Estimated by a model fitted to DFT

estimated r2SCAN+rVV10 predicts that the Pnma MoO₃(100)/I4/mmm Tb₂O₂Te(102) interface has a work of separation of 1.1 J/m².

estimated r2SCAN+rVV10 gives Pm-3m NdHg(111) on P-3m1 Cs2PtC2(11-20) (remark: this method failed a lab check: work of separation) a work of separation of 1.06 J/m².

estimated r2SCAN+rVV10 predicts that the R3̄m NaHoS₂(0001)/R3̄m KPrTe₂(0001) interface has a work of separation of 0.81 J/m².

estimated r2SCAN+rVV10 gives CuZn(110) on top of VC(001) (remark: this method has passed no lab check, and failed one on pairs that react) a work of separation of 2.13 J/m².

estimated r2SCAN+rVV10 gives Sn(100) on CoO-ended PtCoO2(01−11) (delafossite structure) (remark: this method has passed no lab check, and failed one on pairs that react) a work of separation of 1.93 J/m².

estimated r2SCAN+rVV10 predicts that the Pnma YScO₃(001)/P4̄m2 AlInAs₂(100) [zincblende (110)] interface has a work of separation of 1.99 J/m².

estimated r2SCAN+rVV10 gives Fd-3m TiW(110) [bcc (110)] on I4/m Ti5Te4(100) a work of separation of 1.56 J/m².

estimated r2SCAN+rVV10 predicts that the I4̄ Ni₃P(110)/Pm3̄m VTc(110) interface has a work of separation of 4.01 J/m².

estimated r2SCAN+rVV10 predicts that the P4₂/mnm RuO₂(110)/P6₃/mmc Ti₂AlC(0001) interface has a work of separation of 5.6 J/m².

estimated r2SCAN+rVV10 predicts that the Pbcn V₂C(010)/Pm3̄m MgAu(110) interface has a work of separation of 2.68 J/m².

estimated r2SCAN+rVV10 predicts that the P4₂/mnm CoGa₃(111)/P6/mmm HfB₂(101̄1) interface has a work of separation of 2.75 J/m².

estimated r2SCAN+rVV10 predicts that the I4/mmm Mn₂Au(001)/P6₃mc ZnO(112̄0) interface (remark: this method failed a lab check: work of separation) has a work of separation of 2.19 J/m².

estimated r2SCAN+rVV10 gives the I4/mcm Ir₃Si(001)/Pa3̄ MgTe₂(100) interface (remark: this method failed a lab check: work of separation) a work of separation of 2.12 J/m².

estimated r2SCAN+rVV10 gives the Im3̄m Li(100)/Pm3̄m YbPd(110) interface a work of separation of 1.33 J/m².

estimated r2SCAN+rVV10 gives the Cmc2₁ WP₂(010)/P4/mmm PdHg(101) interface a work of separation of 1.92 J/m².

estimated r2SCAN+rVV10 gives the P6₃/mmc Pt₂Si₃(0001)/P6/mmm YB₂(101̄1) interface a work of separation of 3.11 J/m².

estimated r2SCAN+rVV10 predicts that P42/mnm MoO2(101) on P-3m1 CaMg2Bi2(0001) (remark: this method failed a lab check: work of separation) has a work of separation of 1.34 J/m².

estimated r2SCAN+rVV10 predicts that P4/mmm CuAu(001) on Fm-3m NaCl(100) (remark: this method failed a lab check: work of separation) has a work of separation of 0.51 J/m².

estimated r2SCAN+rVV10 gives Ga(010) on top of baddeleyite-structured HfO₂(001) (remark: this method failed a lab check: a work of adhesion's change between two substrates) a work of separation of 1.09 J/m².

estimated r2SCAN+rVV10 predicts that the P6₃/mmc Ta₂AlC(0001)/I4/mcm Hf₂Ge(211) interface has a work of separation of 4.61 J/m².

estimated r2SCAN+rVV10 gives the I4₁/amd YVO₄(110)/R3̄ Ba₂BiSbO₆(0001) interface a work of separation of 0.63 J/m².

estimated r2SCAN+rVV10 gives Pnma Nb2C(100) on I4/mmm NbGa3(101) a work of separation of 3.63 J/m².

estimated r2SCAN+rVV10 gives the P4₂/mnm RuO₂(101)/P4₂/mnm GeO₂(110) interface (remark: this method failed a lab check: work of separation) a work of separation of 0.99 J/m².

estimated r2SCAN+rVV10 predicts that the Pnma CaSnO₃(100)/R3̄c LaAlO₃(101̄4) interface has a work of separation of 3.76 J/m².

estimated r2SCAN+rVV10 predicts that Pmn21 Te2SO7(010) on Pnnm CaBr2(110) has a work of separation of 0.29 J/m².

estimated r2SCAN+rVV10 predicts that the R3̄m BaGeF₆(112̄0)/P3̄m1 BaMg₂Bi₂(0001) interface has a work of separation of 0.53 J/m².

estimated r2SCAN+rVV10 gives the Pm3̄m TmAu(110)/P6₃/mmc Hf(0001) interface a work of separation of 3.14 J/m².

estimated r2SCAN+rVV10 predicts that Fm-3m LaTe(100) on Pnnm CaCl2(100) (remark: this method failed a lab check: work of separation) has a work of separation of 0.32 J/m².

estimated r2SCAN+rVV10 predicts that Cmcm NbB(010) on Pm-3m MgAg(100) has a work of separation of 3.54 J/m².

estimated r2SCAN+rVV10 predicts that the Fm3̄m ZrN(100)/R3̄m CuGaO₂(011̄2) interface (remark: this method failed a lab check: work of separation) has a work of separation of 1.28 J/m².

estimated r2SCAN+rVV10 gives Fm-3m InTe(111) on Fm-3m NbC(100) a work of separation of 0.92 J/m².

estimated r2SCAN+rVV10 gives Im-3m Cs(110) on P-3m1 HfTe2(0001) a work of separation of 0.76 J/m².